Surrogate-model predictions

[ML-estimated r2SCAN+rVV10] orthorhombic NiGe(001)/trigonal SrSb2O6(10-12) (remark: this method failed a lab check: work of separation): work of separation (WoS) = 1.74 J m⁻²
[ML-estimated r2SCAN+rVV10] P6/mmm LaZn5(0001) on P4/nmm SnO(001) (remark: this method failed a lab check: work of separation): work of separation (WoS) = 0.66 J m⁻²
[ML-estimated r2SCAN+rVV10] R-3m NaLuS2(10-14) on Pbam Bi2Al4O9(010): work of separation (WoS) = 0.47 J m⁻²
[ML-estimated r2SCAN+rVV10] fluorite-type NiSi2(110)/fcc Au(111): work of separation (WoS) = 2.22 J m⁻²
[ML-estimated r2SCAN+rVV10] Ni(111) bonded to C49-structured HfSi2(111) (remark: this method has passed no lab check, and failed one on pairs that react): interfacial cleavage energy = 4.06 J m⁻²
[ML-estimated r2SCAN+rVV10] orthorhombic PdSi(101)/orthorhombic BaH2(001) (remark: this method failed a lab check: work of separation): work of separation (WoS) = 1.22 J m⁻²
[ML-estimated r2SCAN+rVV10] orthorhombic LaYO3(100)/cubic ScNiSb(110): work of separation (WoS) = 1.94 J m⁻²
[ML-estimated r2SCAN+rVV10] CuPd(110) bonded to TaN-terminated ε-Fe2N-structured Ta2N(11−21) (remark: this method has passed no lab check, and failed one on pairs that react): interfacial cleavage energy = 3.94 J m⁻²